Q: What does ML-r2SCAN meta-GGA give for a neutral vacant O site in GaScO2 in P-3 (oxygen-rich environment)?
A: The formation energy is 5.7 eV.

Q: What does ML-r2SCAN meta-GGA give for a neutral vacant Cr site in Cr7VSi in R3 (chromium-rich environment)?
A: The formation energy is 1.8 eV.

Q: What does ML-r2SCAN meta-GGA give for a neutral vacant O site in GaInTeO6 in P-31c (oxygen-rich environment)?
A: The formation energy is 3.2 eV.

Task: estimate the ML-r2SCAN+rVV10 result for a neutral S vacancy in NaMgPS4 in I-4 (S-rich).
Answer: formation energy 1.8 eV